Estimated by a model fitted to DFT

With surrogate HSE06, we obtain for a pair made of calcium on the silicon site and a vacancy on the silicon sublattice in quartz (silicon(IV) oxide) [P3221] (remark: shallow levels aren't counted) a (6-/4-) charge transition level above the VBM of 6.42 eV.

With ML-HSE06, we obtain for a pair made of boron on the hafnium site and sodium on the hafnium site in m-hafnium(IV) oxide (remark: shallow levels aren't counted) a (0/1+) charge transition level above the VBM of 0.62 eV.

With ML-estimated HSE06, we obtain for a pair made of an interstitial carbon atom and an interstitial fluorine atom in wurtzite gallium mononitride [P63mc] (remark: shallow levels aren't counted) a (1-/0) charge transition level above the VBM of 2.52 eV.

With estimated HSE06, we obtain for a pair made of tin on the silicon site and an interstitial nitrogen atom in 4H-carborundum (remark: shallow levels aren't counted) a (1+/2+) charge transition level above the VBM of 0.13 eV.

With ML-estimated HSE06, we obtain for a pair made of calcium on the hafnium site and indium on the zirconium site in hafnium zirconate [Pc] (compositionally ordered alloy) (remark: shallow levels aren't counted) a (0/1+) charge transition level above the VBM of 0.63 eV.

Calculations on Sn on Al's site next to interstitial Cu in alpha-Al2O3 [R-3c] with surrogate HSE06 (remark: shallow levels aren't counted) yield a (2+/3+) charge transition level above the VBM of 2.14 eV.